Estimates from a network trained on simulations for real and hypothetical materials (not calculations)

crystal, symmetry, method, r²SCAN bandgap including SOC [eV]
C8H8INO4S, "P-1, triclinic", ML-r²SCAN+SOC, 3.52